# Estimates from a network trained on simulations for possibly hypothetical materials

Sr2Mg3O5 (Immm) was studied in ML-r2SCAN, where its formation energy equals -2.87 eV/atom. Mo5Si3/AlN(000-1) was studied in ML-r2SCAN with HSE06 band edges (remark: this method failed a lab check), where its electron Schottky barrier equals 2.38 eV. Within ML-r2SCAN, W3ReSi8 (Cmmm) is found to have a ħω_p of 2.99 eV. The (211) face of chromium trifluoride (Im-3) was studied in ML-r2SCAN+rVV10, where its ionization potential (IP) equals 7.64 eV. Within ML-r2SCAN, Pr4Rh2As5 (P-3m1) is found to have a ħω_p of 2.94 eV. Within ML-r2SCAN, barium molybdate (C2/m) is found to have a formation energy of -2.70 eV/atom. Sr8Al4Pd7Au21 (Pmm2) was studied in ML-r2SCAN, where its predicted band gap equals 0.00 eV. Ba4IrSe (C2/m) was studied in ML-r2SCAN+rVV10, where its formation energy equals -0.86 eV/atom. Within ML-r2SCAN+rVV10, the (100) face of LiZnAlSb2 (P-4m2) is found to have a surface energy of 0.64 J m⁻². Within ML-r2SCAN+rVV10, the Al(001)/Hf-terminated SrHfO3(010) interface (remark: this method failed a lab check) is found to have a work of interfacial separation per unit area of 1.21 J m⁻². Within ML-r2SCAN+rVV10, barium hexafluorogermanate (R-3m) is found to have a me* of 0.60 m_e. the rhombohedral TeO3(01-12)/cubic InP(111)A heterojunction, coincidence cell 4 was studied in ML-r2SCAN+rVV10 with HSE06 band edges, where its VBM of TeO3 relative to InP equals -2.32 eV. Rb4Ba3SrSb2P2 (P3221) was studied in ML-r2SCAN+rVV10, where its predicted band gap equals 1.16 eV. monolayer ZrNCl on ZrTe2 was studied in ML-r2SCAN+rVV10, where its work of separation without relaxation equals 0.21 J m⁻². the tetragonal ScVO4(101)/cubic Si(111) heterojunction, coincidence cell 4 was studied in ML-r2SCAN+rVV10 with HSE06 band edges, where its VBM of ScVO4 relative to Si equals -3.26 eV. Within ML-r2SCAN, glassy Cu–W–Zr (63 at.% Cu, 20 at.% W and 17 at.% Zr) (remark: a learned potential made the glass) is found to have a formation energy E_f of 0.14 eV/atom.